According to ML-DFT (r2SCAN), Cd3ZnTe4 [Pba2] has an ε_∞ of 7.39.
According to ML-DFT (r2SCAN), FrMg3ScHg3Te8 [P-3m1] has a r2SCAN-calculated ε_inf of 7.45.
At the ML-hybrid DFT (HSE06) level, SrAg2ZrSe4 [I222] shows an ε_∞ of 7.01.
At the ML-DFT (r2SCAN) level, AgInZrTe4 [Pnma] shows a r2SCAN-calculated ε_inf of 12.8.